Values estimated by a neural network for real and hypothetical materials (not simulated directly)

Os$_{2}$Ag$_{2}$TlRbCl$_{12}$ [P-1]
functional: ML-r2SCAN+rVV10
remark: without LO-TO splitting
highest-frequency Γ mode without LO–TO splitting: 348 cm^-1

perfluoromethane [I-43m]
functional: ML-r2SCAN
remark: without LO-TO splitting
highest-frequency Γ mode without LO–TO splitting: 1323 cm^-1

Tl$_{4}$Mn$_{2}$Hf$_{4}$B$_{4}$Se$_{3}$S$_{15}$ [Cm]
functional: ML-r2SCANh
remark: without LO-TO splitting
highest-frequency Γ mode without LO–TO splitting: 831 cm^-1

Gd$_{2}$TeO$_{6}$ [P2$_{1}$2$_{1}$2$_{1}$]
functional: ML-r2SCAN
remark: without LO-TO splitting
highest-frequency Γ mode without LO–TO splitting: 746 cm^-1